Estimates for ideal, clean interfaces

At the estimated r2SCAN+rVV10 level, Pnma Ba3GeO(010) on F-43m BN(100) shows a work of separation of 1.89 J/m². At the estimated r2SCAN+rVV10 level, R-3m HgIn(11-20) on P63mc KSnAs(10-10) (remark: this method failed a lab check: work of separation) shows a work of separation of 0.8 J/m². According to estimated r2SCAN+rVV10, a hexagonal La(0001)/trigonal La2O2S(0001) junction (remark: this method failed a lab check: work of separation) has a work of separation of 1.29 J/m². At the estimated r2SCAN+rVV10 level, a Na(110)/CaSnO3(001) stack (remark: this method failed a lab check: a work of adhesion's change between two substrates) shows a work of separation of 1.33 J/m². At the estimated r2SCAN+rVV10 level, a Ni(111)/WB(112) stack (remark: this method has passed no lab check, and failed one on pairs that react) shows a work of separation of 4.49 J/m². At the estimated r2SCAN+rVV10 level, P6222 NbSi2(0001) on Pm-3m BaMoO3(110) shows a work of separation of 1.69 J/m². At the estimated r2SCAN+rVV10 level, F-43m ZnS(110) on Pnma GdGaO3(001) shows a work of separation of 1.41 J/m². At the estimated r2SCAN+rVV10 level, Pnma ThSe2(001) on P43212 SiO2(100) shows a work of separation of 2.26 J/m². At the estimated r2SCAN+rVV10 level, a L12 ThRh3(100)/cubic CdS(100) junction (remark: this method failed a lab check: work of separation) shows a work of separation of 3.32 J/m². At the estimated r2SCAN+rVV10 level, Fd-3m Pd13Te3(100) on Fm-3m InTe(100) shows a work of separation of 1.76 J/m². At the estimated r2SCAN+rVV10 level, a chalcopyrite CuAlTe2(001)/monoclinic BaBiO3(10-1) junction shows a work of separation of 0.96 J/m². According to estimated r2SCAN+rVV10, a cubic LaTe(100)/NaCl-type HoAs(100) junction has a work of separation of 0.92 J/m². According to estimated r2SCAN+rVV10, P6/mmm NbAu2(10-11) on Pm-3m TbZn(110) has a work of separation of 3.04 J/m². According to estimated r2SCAN+rVV10, P63/mcm Zr5Si3(0001) on Pnma BiF3(101) (remark: this method failed a lab check: work of separation) has a work of separation of 3.11 J/m². According to estimated r2SCAN+rVV10, a fcc Pd(111)/trigonal Ag2F(10-10) junction has a work of separation of 1.84 J/m². According to estimated r2SCAN+rVV10, R-3m Pt2Te3(0001) on C2/m As2Te3(100) (remark: this method failed a lab check: work of separation) has a work of separation of 0.23 J/m². At the estimated r2SCAN+rVV10 level, a cubic Sc3InN(111)/orthorhombic Cu3Sn(021) junction shows a work of separation of 2.67 J/m². At the estimated r2SCAN+rVV10 level, a hcp Lu(10-10)/rhombohedral HgIn(11-20) junction shows a work of separation of 2.46 J/m². According to estimated r2SCAN+rVV10, a hexagonal Ni3N(0001)/rhombohedral TlBiTe2(01-12) junction (remark: this method failed a lab check: work of separation) has a work of separation of 2.01 J/m². According to estimated r2SCAN+rVV10, R-3m Sb2Te3(0001) on P63/mmc WS2(0001) has a work of separation of 0.27 J/m². According to estimated r2SCAN+rVV10, a hexagonal Y5Ge3(0001)/hexagonal MnTe(0001) junction (remark: this method failed a lab check: work of separation) has a work of separation of 1.74 J/m². According to estimated r2SCAN+rVV10, a cubic LaZn(100)/NaCl-type TbTe(100) junction has a work of separation of 1.36 J/m². According to estimated r2SCAN+rVV10, a tetragonal FeNi(101)/cubic InP(110) junction (remark: this method failed a lab check: work of separation) has a work of separation of 2.06 J/m². At the estimated r2SCAN+rVV10 level, a trigonal Li2CeP2(0001)/ferroelectric orthorhombic HfO2(100) junction shows a work of separation of 0.98 J/m².